Ba<sub>2</sub>MgSbAs (No. 8) by ML-r²SCAN+rVV10 → phonon free energy F<sub>ph</sub>(600 K) -215 meV/atom
Ba<sub>3</sub>Li<sub>4</sub>La<sub>4</sub>Se<sub>9</sub>O<sub>3</sub> (No. 146) by ML-r2SCAN → phonon free energy F<sub>ph</sub>(600 K) -166 meV/atom
BaCaZn<sub>2</sub>F<sub>8</sub> (No. 164) by ML-r2SCAN → phonon free energy F<sub>ph</sub>(600 K) -126 meV/atom
RbV<sub>3</sub>O<sub>8</sub> (No. 11) by ML-r2SCAN → phonon free energy F<sub>ph</sub>(600 K) -47 meV/atom
O7H6N2Ga (Cm) by ML-r²SCAN+rVV10 → phonon free energy F<sub>ph</sub>(600 K) 95 meV/atom
AuAcO<sub>2</sub> (No. 194) by ML-r2SCAN → phonon free energy F<sub>ph</sub>(600 K) -142 meV/atom
MnC₁₂O₄H₈Se₂Cl₂ (P1̄) by ML-r²SCAN+rVV10 → phonon free energy F<sub>ph</sub>(600 K) 87 meV/atom
CaCrC<sub>2</sub> (No. 14) by ML-r2SCAN → phonon free energy F<sub>ph</sub>(600 K) -29 meV/atom
Cs2CdSn (Cmcm) by ML-r2SCAN → phonon free energy F<sub>ph</sub>(600 K) -310 meV/atom
Ca<sub>2</sub>FeAlO<sub>5</sub> (No. 46) by ML-r2SCAN → phonon free energy F<sub>ph</sub>(600 K) -41 meV/atom
PtGeS<sub>4</sub> (No. 10) by ML-r²SCAN+rVV10 → phonon free energy F<sub>ph</sub>(600 K) -96 meV/atom
Nb<sub>2</sub>NO<sub>4</sub>F<sub>5</sub> (No. 166) by ML-r2SCAN → phonon free energy F<sub>ph</sub>(600 K) -65 meV/atom
MgZrIrIn (F-43m) by ML-r2SCAN → phonon free energy F<sub>ph</sub>(600 K) -158 meV/atom
Li<sub>4</sub>P<sub>2</sub>S<sub>6</sub> (No. 12) by ML-r2SCAN → phonon free energy F<sub>ph</sub>(600 K) -89 meV/atom
CoSr$_3$ON$_2$ (P4/mmm) by ML-r2SCAN → phonon free energy F<sub>ph</sub>(600 K) -112 meV/atom
LaGa3O3 (P-1) by ML-r²SCAN+rVV10 → phonon free energy F<sub>ph</sub>(600 K) -110 meV/atom
RbAg<sub>3</sub>S<sub>2</sub> (No. 12) by ML-r²SCAN+rVV10 → phonon free energy F<sub>ph</sub>(600 K) -234 meV/atom
BaCuAs<sub>2</sub>O<sub>7</sub> (No. 2) by ML-r2SCAN → phonon free energy F<sub>ph</sub>(600 K) -56 meV/atom
MgScCl<sub>4</sub> (No. 10) by ML-r²SCAN+rVV10 → phonon free energy F<sub>ph</sub>(600 K) -136 meV/atom
BaSr<sub>2</sub>Co<sub>3</sub>Sn<sub>6</sub>F<sub>24</sub> (No. 2) by ML-r2SCAN → phonon free energy F<sub>ph</sub>(600 K) -133 meV/atom
HoRh<sub>3</sub>Si (No. 221) by ML-r2SCAN → phonon free energy F<sub>ph</sub>(600 K) -153 meV/atom
Lu(OH)<sub>2</sub>F (No. 11) by ML-r²SCAN+rVV10 → phonon free energy F<sub>ph</sub>(600 K) 49 meV/atom
Hf<sub>2</sub>Ni<sub>2</sub>B<sub>3</sub>W (No. 59) by ML-r2SCAN → phonon free energy F<sub>ph</sub>(600 K) -68 meV/atom
Ba<sub>5</sub>TeO<sub>4</sub> (No. 71) by ML-r²SCAN+rVV10 → phonon free energy F<sub>ph</sub>(600 K) -186 meV/atom
CdI<sub>2</sub> (No. 164) by ML-r²SCAN+U+rVV10 → phonon free energy F<sub>ph</sub>(600 K) -277 meV/atom
C<sub>8</sub>H<sub>12</sub>CoK<sub>2</sub>O<sub>12</sub> (No. 148) by ML-r²SCAN+rVV10 → phonon free energy F<sub>ph</sub>(600 K) 99 meV/atom
AgNb<sub>2</sub>F<sub>12</sub> (No. 2) by ML-r²SCAN+rVV10 → phonon free energy F<sub>ph</sub>(600 K) -103 meV/atom
Zn<sub>2</sub>Si<sub>11</sub>IrRu<sub>2</sub>Rh<sub>4</sub> (No. 2) by ML-r2SCAN → phonon free energy F<sub>ph</sub>(600 K) -94 meV/atom
SrCaLa<sub>4</sub>O<sub>8</sub> (No. 62) by ML-r2SCAN → phonon free energy F<sub>ph</sub>(600 K) -108 meV/atom
ZnV(PS4)2 (P21/m) by ML-r²SCAN+U → phonon free energy F<sub>ph</sub>(600 K) -103 meV/atom
SrMgPF (No. 129) by ML-r2SCAN → phonon free energy F<sub>ph</sub>(600 K) -116 meV/atom
NiBe(PO<sub>4</sub>)F (No. 9) by ML-r2SCAN → phonon free energy F<sub>ph</sub>(600 K) 8 meV/atom